1. Ca5Si3/SiGe(001) interface: ML-r2SCAN with HSE06 band edges (remark: this method failed a lab check) Schottky barrier height for electrons 0.64 eV